# Estimates from a network trained on simulations (not first-principles results)

When Tl(SeO₄)F (space group P1̄) is calculated with ML-r²SCAN (remark: without LO-TO splitting), the highest Γ-point phonon frequency is 921 cm^-1.
When Cs2LiBiBr6 (space group Fm-3m) is calculated with ML-r²SCAN+rVV10 (remark: without LO-TO splitting), the highest Γ-point phonon frequency is 225 cm^-1.
We ran ML-r²SCAN on Hf₂ZrLi₄Bi₂Sb₂ (space group I4̄2m) (remark: without LO-TO splitting) and found that its highest Γ-point phonon frequency is 386 cm^-1.
We ran ML-r²SCAN on NaNdP₄N₈ (space group Pnma) (remark: without LO-TO splitting) and found that its highest Γ-point phonon frequency is 1276 cm^-1.